Rough figures, taken from calculations and perturbed at random.

For F_C-Al_Si in 4H-silicon carbide, the binding energy (positive if they attract) (between neutral defects) at the approximate HSE06 hybrid DFT level of theory is about 3.8 eV.
What does approximate HSE06 hybrid DFT give for the binding energy (positive if they attract) (between neutral defects) of Sn on In's site next to a vacancy of O in InGaZnO4 (P2/m, an ordered alloy)? -0.34 eV.
The approximate HSE06 hybrid DFT number for the binding energy (positive if they attract) (between neutral defects) of F_O-F_O in cubic magnesium oxide (No. 225) is 0.55 eV.
If approximate HSE06 hybrid DFT is used for Te_As-C_As in cubic gallium arsenide, the resulting binding energy (positive if they attract) (between neutral defects) is 1.48 eV.
For Sb_Ge-As_Ge in rutile germanium dioxide, the binding energy (positive if they attract) (between neutral defects) at the approximate HSE06 hybrid DFT level of theory is 0.83 eV.
Question: For Y_La-Ge_La in A-type lanthanum oxide, what is the binding energy (positive if they attract) (between neutral defects) in approximate HSE06 hybrid DFT? Answer: about 0.07 eV.
Result for Mg on Ga's site next to Si on Ga's site in zinc-blende GaAs (F-43m), approximate HSE06 hybrid DFT level, binding energy (positive if they attract) (between neutral defects): 2.21 eV.
This section concerns V_O-Hf_Ga in monoclinic gallium oxide, whose binding energy (positive if they attract) (between neutral defects) in approximate HSE06 hybrid DFT is about -0.64 eV.
Applied to F_O-F_O in monoclinic ordered Hf0.5Zr0.5O2 (No. 7, atomically ordered alloy), approximate HSE06 hybrid DFT gives the binding energy (positive if they attract) (between neutral defects) as 0.03 eV.
In the approximate HSE06 hybrid DFT description of Zr_Y-Ca_Y in cubic yttrium oxide (No. 206), the binding energy (positive if they attract) (between neutral defects) is about 5.2 eV.
The value we adopt for the approximate HSE06 hybrid DFT binding energy (positive if they attract) (between neutral defects) of N on C's site next to N on C's site in 3C-SiC (F-43m) is about -0.3 eV.
Approximate HSE06 hybrid DFT binding energy (positive if they attract) (between neutral defects) for F on O's site next to interstitial H in ZrSiO4 (I41/amd): about 3.84 eV.
In the case of Mg_C-Be_C in diamond (carbon), the binding energy (positive if they attract) (between neutral defects) from approximate HSE06 hybrid DFT is about 6.58 eV.
